Estimates, from a fitted model

For each compound: ML-estimated volume per atom [Å³]; ML-estimated linear thermal expansion coefficient [10⁻⁶/K]
Zn$_4$Sr$_5$O$_{12}$: 13.6, 13.9
TbAs4HO12: 12.8, 8.9
CaMg2Si2H2O8: 10.2, 9.6
Mg2As1.73P0.27O7: 11.7, 6.9
Zr4ZnH5O9: 10.1, 9.4
MgH: 12.1, 27.4
La$_7$Cl$_{44}$C$_{23}$: 24, 25.2
NiNa$_2$BrO$_2$: 16.2, 25.1
SnMnBa$_{14}$I$_{18}$O$_9$: 34, 21.3
TbSc2Cu9: 14.7, 15.2
MnHf$_6$Si$_2$H$_8$Br$_2$: 12.9, 12.9
GaZn$_3$ScCaO$_7$: 12.2, 6.5
ZnS$_3$: 21, 14.5
FGaO: 10.8, 8.1
Sn$_2$Cu$_2$Ce: 21, 15.4
VTeClO3: 15.9, 16.1